{"formula": "ScIrAl", "sg": "Pnma", "xc": "ML-PBEsol", "electron-phonon resistivity at 300 K [micro-ohm cm]": 44}
{"formula": "Sr3V3Si6C", "sg": "P42mc", "xc": "ML-PBEsol", "electron-phonon resistivity at 300 K [micro-ohm cm]": 86}
{"formula": "CoAgP", "sg": "P4/nmm", "xc": "ML-r2SCAN", "electron-phonon resistivity at 300 K [micro-ohm cm]": 19}
{"formula": "Nb5Ni6Sn2N4", "sg": "R-3m", "xc": "ML-PBEsol", "electron-phonon resistivity at 300 K [micro-ohm cm]": 71}
{"formula": "ThCo2Si2", "sg": "I4/mmm", "xc": "ML-PBEsol + spin-orbit coupling", "electron-phonon resistivity at 300 K [micro-ohm cm]": 19}
{"formula": "LuSiGeIr3", "sg": "I4mm", "xc": "ML-r2SCAN", "electron-phonon resistivity at 300 K [micro-ohm cm]": 19}
{"formula": "Sr2Y2Mg4In7Ga4", "sg": "P-3", "xc": "ML-r2SCAN", "electron-phonon resistivity at 300 K [micro-ohm cm]": 40}
{"formula": "EuPdAl2", "sg": "P2/m", "xc": "ML-PBEsol", "electron-phonon resistivity at 300 K [micro-ohm cm]": 25}
{"formula": "Y3HfAs4", "sg": "Pm-3m", "xc": "ML-r2SCAN", "electron-phonon resistivity at 300 K [micro-ohm cm]": 23}
{"formula": "Ba8Pd5Pt", "sg": "I-4", "xc": "ML-r2SCAN", "electron-phonon resistivity at 300 K [micro-ohm cm]": 67}
{"formula": "ZnTi3Pd2", "sg": "P63/mmc", "xc": "ML-PBEsol", "electron-phonon resistivity at 300 K [micro-ohm cm]": 76}
{"formula": "Mg2Rh2B", "sg": "Immm", "xc": "ML-r2SCAN", "electron-phonon resistivity at 300 K [micro-ohm cm]": 7}